Surrogate-model predictions

According to surrogate r2SCAN+rVV10, cubic BaMoO3(111) grown on GaSe(0001) (P63/mmc) (remark: this method failed a lab check: work of separation) has an interface separation energy of 0.81 J/m2. According to surrogate r2SCAN+rVV10, P4/nmm BaHI(001) on Cmcm Ca3VN3(001) has an interface separation energy of 0.32 J/m2. According to surrogate r2SCAN+rVV10, cuprite Cu2O(110) grown on α-NaFeO2-type KBiS2(10-14) has an interface separation energy of 1.34 J/m2. At the surrogate r2SCAN+rVV10 level, orthorhombic ZrSi(010) grown on cubic GaN(110) (remark: this method failed a lab check: work of separation) shows an interface separation energy of 1.82 J/m2. At the surrogate r2SCAN+rVV10 level, Fd-3m YNi2(100) on Im-3m Fe(110) shows an interface separation energy of 3.55 J/m2. At the surrogate r2SCAN+rVV10 level, rhombohedral PdCoO2(01-12) grown on rhombohedral NaLuS2(0001) (remark: this method failed a lab check: work of separation) shows an interface separation energy of 0.59 J/m2. According to surrogate r2SCAN+rVV10, orthorhombic PdSi(101) grown on D0a Cu3Al(021) has an interface separation energy of 2.88 J/m2. At the surrogate r2SCAN+rVV10 level, cubic LaCd(110) grown on L12 VRh3(100) shows an interface separation energy of 3.51 J/m2. At the surrogate r2SCAN+rVV10 level, orthorhombic AlGaN2(100) [wurtzite (11-20)] grown on rhombohedral CaCO3(10-14) shows an interface separation energy of 1.18 J/m2. According to surrogate r2SCAN+rVV10, fcc Cu(110) grown on cubic Lu2Ti2O7(110) (remark: this method failed a lab check: work of separation) has an interface separation energy of 1.14 J/m2. At the surrogate r2SCAN+rVV10 level, trigonal SrMg2Sb2(0001) grown on rhombohedral RbLaO2(0001) shows an interface separation energy of 0.24 J/m2. At the surrogate r2SCAN+rVV10 level, antifluorite Rh2P(110) grown on orthorhombic Ni2Si(101) shows an interface separation energy of 3.63 J/m2. According to surrogate r2SCAN+rVV10, cubic YZn(100) grown on ferroelectric orthorhombic HfO2(110) (remark: this method failed a lab check: work of separation) has an interface separation energy of 2.06 J/m2. According to surrogate r2SCAN+rVV10, tetragonal Co2B(110) grown on β-BiF3(010) (remark: this method failed a lab check: work of separation) has an interface separation energy of 1.28 J/m2. According to surrogate r2SCAN+rVV10, cubic LaTe(100) grown on cubic TaIr3(100) has an interface separation energy of 2.75 J/m2. According to surrogate r2SCAN+rVV10, tetragonal Pt2Si(100) grown on orthorhombic PtGe2(010) has an interface separation energy of 2.27 J/m2. At the surrogate r2SCAN+rVV10 level, the Nb-terminated Nb2AlC(0001)/Zr(0001) interface (remark: this method has passed no lab check, and failed one on pairs that react) shows a work of interfacial separation per unit area of 4.56 J/m2. At the surrogate r2SCAN+rVV10 level, Pnma PtSi(011) on R-3m Y2C(10-14) shows an interface separation energy of 2.69 J/m2. According to surrogate r2SCAN+rVV10, cubic SiC2N4(100) grown on tetragonal SrHBr(001) has an interface separation energy of 0.5 J/m2. At the surrogate r2SCAN+rVV10 level, Fd-3m C(110) on I4/mmm Ba2HfS4(001) shows an interface separation energy of 0.91 J/m2. At the surrogate r2SCAN+rVV10 level, high-temperature BaSiO3(001) grown on hexagonal Al5C3N(0001) shows an interface separation energy of 0.91 J/m2. At the surrogate r2SCAN+rVV10 level, P21/m ZrSe3(001) on Cmc21 Ca3Ti2O7(100) shows an interface separation energy of 0.44 J/m2. At the surrogate r2SCAN+rVV10 level, orthorhombic CoGe2(110) grown on pyrite-type PdAs2(110) shows an interface separation energy of 2.46 J/m2. At the surrogate r2SCAN+rVV10 level, tetragonal BaZrN2(001) grown on monoclinic BiS2(10-1) shows an interface separation energy of 1.18 J/m2.